Properties predicted by machine learning for possibly hypothetical materials (not first-principles results):

Task: estimate the ML-r2SCAN+rVV10 result for C2/m TiO(20-1) on P-3m1 Tm2O2S(0001).
Answer: closest atomic contact across the interface 1.98 Å

Q: What does ML-r2SCAN+rVV10 give for SnO2(100) deposited on BaSnO3(110)?
A: The closest atomic contact across the interface is 2.00 Å.

Q: What does ML-r2SCAN+rVV10 give for CdO(100) deposited on cubic CdSe(100)?
A: The closest atomic contact across the interface is 2.23 Å.

Q: What does ML-r2SCAN+rVV10 give for Sr2NI(10-11) deposited on Sr2TiO4(001)?
A: The closest atomic contact across the interface is 2.67 Å.

Q: What does ML-r2SCAN+rVV10 give for NdS(100) deposited on Pb2OClF(010)?
A: The closest atomic contact across the interface is 2.73 Å.

Task: estimate the ML-r2SCAN+rVV10 result for Tc(0001) deposited on BAs(110).
Answer: closest atomic contact across the interface 2.11 Å

Task: estimate the ML-r2SCAN+rVV10 result for P42/nmc ZrO2(001) on I-42d CuInSe2(110).
Answer: closest atomic contact across the interface 2.07 Å

Task: estimate the ML-r2SCAN+rVV10 result for MgCl2(0001) deposited on Au(111).
Answer: closest atomic contact across the interface 3.28 Å